Within ML-r2SCAN+rVV10, C8H12ClCu (space group P-1) is found to have a mh* of 12.4 mₑ.
The (0001) facet of LiLa3GeS7 (space group P6_3) was studied in ML-r2SCAN+rVV10, where its ionization potential equals 5.27 eV.
Within ML-r2SCAN, the interface between TaNi3 and O-terminated diamond(111) is found to have an interfacial energy γ of -3.47 J/m2.
Ba3Sc3Al7Te12S6 (space group I-4) was studied in ML-r2SCAN, where its r2SCAN electronic dielectric constant equals 5.93.
Within ML-r2SCAN, non-crystalline iron-potassium-lanthanum (55 at.% Fe, 33 at.% K and 12 at.% La) (remark: a learned potential made the glass) is found to have a ΔEf of 0.15 eV/atom.
Ba5Sr10Bi12As3 (space group P1) was studied in ML-r2SCAN+rVV10, where its estimated band gap equals 0.00 eV.
palladium calcium chloride (Pd3CaCl7) (space group Cm) was studied in ML-r2SCAN+U+rVV10, where its effective mass of electrons equals 4.8 mₑ.
The (111) facet of NiIrZnGa intermetallic (space group F-43m) was studied in ML-r2SCAN, where its DFT-r2SCAN adsorption energy of atomic hydrogen equals -0.63 eV.
Within ML-r2SCAN, glassy Lu-Nb-Al-Si-O (cation ratio Lu:Nb:Al:Si = 68:14:11:7) (remark: a learned potential made the glass) is found to have a low-frequency dielectric constant of 15.1.
Within ML-r2SCAN, TiRuAuCu intermetallic (space group I-4m2) is found to have a bulk modulus of 198 GPa.
Within ML-PBEsol, the (111) surface of NbSn2 (space group Fddd) is found to have a surface energy of 1.23 J/m2.
Within ML-r2SCAN+rVV10, glassy indium-arsenic-selenium (5 at.% In, 23 at.% As and 72 at.% Se) (remark: a learned potential made the glass) is found to have a mass per unit volume of 4.50 g/cm3.
Within an ML model of the study of a defect (r2SCAN+rVV10, against HSE06's band edges), an interstitial Li atom in Rb2MnI2Cl2 (space group I4/mmm) (remark: further charges may be stable) is found to have a ΔHf of the defect at EF = E_VBM + Eg/2 in its most favorable growth limit of 0.50 eV.
Within ML-r2SCAN, barium scandium niobium oxide (Ba2ScNbO6) (space group Fm-3m) is found to have a bulk modulus of 160 GPa.
Within ML-r2SCAN with HSE06 band edges, Si on B's site in BP (space group F-43m) (in the growth that favours it most) (remark: further charges may be stable) is found to have an energy of defect formation with the Fermi level at the gap centre of 1.35 eV.
Within ML-r2SCAN, La3Pr9Cr2O24 (space group R-3) is found to have a direction-averaged phonon thermal conductivity of the isotopically pure crystal at room temperature from the Boltzmann transport equation with r2SCAN of 2.03 W/(m K).
Within ML-GW (G0W0@r2SCAN), calcium thulium oxide (Ca11Tm14O32) (space group C2) (remark: 4f levels left out) is found to have an estimated band gap of 6.12 eV.
Within ML-r2SCAN+rVV10, the (2-1-11) surface of TaCo3Zn2 (space group P3) is found to have a WF of 4.71 eV.
Within ML-r2SCAN, KC3ON4H (space group Fdd2) is found to have a direction-averaged phonon thermal conductivity of the isotopically pure crystal at room temperature from the Boltzmann transport equation with r2SCAN of 1.28 W/(m K).
Within ML-r2SCAN+rVV10, RaCaBi2 (space group I4/mmm) is found to have a bulk modulus of 31.2 GPa.
Within ML-r2SCAN+rVV10 with HSE06 band edges, the trigonal HfS2(0001)/tetragonal KrF2(112) heterojunction is found to have a valence band offset ΔEv (positive if lower in KrF2) of 2.98 eV.
A substitutional Al impurity at the Zr site in zirconium oxide (ZrO2) (space group P2_1/c) was studied in ML-r2SCAN (remark: further charges may be stable), where its acceptor ionization energy (0/-) equals 0.98 eV.
glassy phosphorus-nitrogen-oxygen-hydrogen (56 at.% P, 17 at.% N, 16 at.% O and 11 at.% H, 2.493 g/cc) was studied in ML-r2SCAN (remark: a learned potential made the glass), where its low-frequency dielectric constant equals 11.2.
Within ML-r2SCAN with HSE06 band edges, the interface between CoAl and Si(100), with Sn segregated at the interface (remark: this method failed a lab check) is found to have an electron injection barrier of 0.48 eV.